Neural-network predictions for known or invented materials (not simulated directly).

Compound, Symmetry, Case, Method, Result
rhombohedral Zn3RuSe8 (zinc ruthenium selenide), "R-3, rhombohedral", at 300 K, ML-r2SCAN+rVV10, lattice contribution to thermal conductivity in the isotopically pure limit 1.85 W/mK
monoclinic GaAl2As3 (gallium aluminum arsenide), "Cc, monoclinic", at 300 K, ML-r²SCAN, lattice contribution to thermal conductivity in the isotopically pure limit 40 W/mK
Tl3VIn2P3S12, P-1, at 300 K, ML-r²SCAN, lattice contribution to thermal conductivity in the isotopically pure limit 0.44 W/mK
trigonal NbBaAsO6, "P-31c, trigonal", at 300 K, ML-r²SCAN, lattice contribution to thermal conductivity in the isotopically pure limit 3.4 W/mK
orthorhombic Rb2Ni3O4 (rubidium nickel oxide), "Fmmm, orthorhombic", at 300 K, ML-r²SCAN, lattice contribution to thermal conductivity in the isotopically pure limit 6.4 W/mK
monoclinic ZnSbP, "C2, monoclinic", at 300 K, ML-r2SCAN+rVV10, lattice contribution to thermal conductivity in the isotopically pure limit 6.2 W/mK
rhombohedral Al4CdAs4S, "R3m, rhombohedral", at 300 K, ML-r2SCAN+rVV10, lattice contribution to thermal conductivity in the isotopically pure limit 19.9 W/mK
monoclinic RbNa7Co2O6 (rubidium sodium cobalt oxide), "C2/m, monoclinic", at 300 K, ML-r2SCAN+U, lattice contribution to thermal conductivity in the isotopically pure limit 1.34 W/mK
orthorhombic CsFe4Te4 (cesium iron telluride), "Pmmm, orthorhombic", temperature: 300, ML-r2SCAN+rVV10, "isotropic average of the lattice thermal conductivity tensor at 300 K without isotopic disorder (phonon Boltzmann equation, r2SCAN meta-GGA) 1.04 W/mK"
tetragonal RbS3 (rubidium sulfide), "I-4m2, tetragonal", at 300 K, ML-r²SCAN, lattice contribution to thermal conductivity in the isotopically pure limit 0.50 W/mK
orthorhombic RbVO5As, "P2_12_12_1, orthorhombic", at 300 K, ML-r2SCAN+U, lattice contribution to thermal conductivity in the isotopically pure limit 1.01 W/mK
BaPr2MnS5, I4/mcm, temperature: 300, ML-r2SCAN+rVV10, "isotropic average of the lattice thermal conductivity tensor at 300 K without isotopic disorder (phonon Boltzmann equation, r2SCAN meta-GGA) 1.32 W/mK"
tetragonal MgHg2BaTe4 (magnesium mercury barium telluride), "I-4, tetragonal", -, ML-r2SCAN+rVV10, "isotropic average of the lattice thermal conductivity tensor at 300 K without isotopic disorder (phonon Boltzmann equation, r2SCAN meta-GGA) 0.304 W/mK"
monoclinic DyNaO2 (dysprosium sodium oxide), "C2/c, monoclinic", -, ML-r²SCAN, "isotropic average of the lattice thermal conductivity tensor at 300 K without isotopic disorder (phonon Boltzmann equation, r2SCAN meta-GGA) 4.9 W/mK"
trigonal MgCa2O3 (magnesium calcium oxide), "P3m1, trigonal", temperature: 300, ML-r²SCAN, "isotropic average of the lattice thermal conductivity tensor at 300 K without isotopic disorder (phonon Boltzmann equation, r2SCAN meta-GGA) 11.5 W/mK"
monoclinic AgB2PO6, "C2/c, monoclinic", temperature: 300, ML-r²SCAN, "isotropic average of the lattice thermal conductivity tensor at 300 K without isotopic disorder (phonon Boltzmann equation, r2SCAN meta-GGA) 2.20 W/mK"
monoclinic LiK2PO4, "P2_1/c, monoclinic", temperature: 300, ML-r²SCAN, "isotropic average of the lattice thermal conductivity tensor at 300 K without isotopic disorder (phonon Boltzmann equation, r2SCAN meta-GGA) 0.96 W/mK"
monoclinic Ba2AgP2O8, "C2/m, monoclinic", at 300 K, ML-r²SCAN, lattice contribution to thermal conductivity in the isotopically pure limit 2.77 W/mK
tetragonal MgSr3BaCsSbTe4, "P4/nmm, tetragonal", temperature: 300, ML-r²SCAN, "isotropic average of the lattice thermal conductivity tensor at 300 K without isotopic disorder (phonon Boltzmann equation, r2SCAN meta-GGA) 2.54 W/mK"
monoclinic CH6LiN5O5, "P2_1/c, monoclinic", at 300 K, ML-r²SCAN, lattice contribution to thermal conductivity in the isotopically pure limit 1.94 W/mK
monoclinic Y2AlW2N7 (yttrium aluminum tungsten nitride), "Cm, monoclinic", at 300 K, ML-r²SCAN, lattice contribution to thermal conductivity in the isotopically pure limit 7.8 W/mK
orthorhombic BeCd4S5 (beryllium cadmium sulfide), "Cmce, orthorhombic", at 300 K, ML-r2SCAN+rVV10, lattice contribution to thermal conductivity in the isotopically pure limit 3.8 W/mK
orthorhombic Be9Hf3Si21N38, "Pbcn, orthorhombic", temperature: 300, ML-r²SCAN, "isotropic average of the lattice thermal conductivity tensor at 300 K without isotopic disorder (phonon Boltzmann equation, r2SCAN meta-GGA) 25.4 W/mK"
tetragonal Sr3O2Cl2, "I4_1/amd, tetragonal", at 300 K, ML-r²SCAN, lattice contribution to thermal conductivity in the isotopically pure limit 2.84 W/mK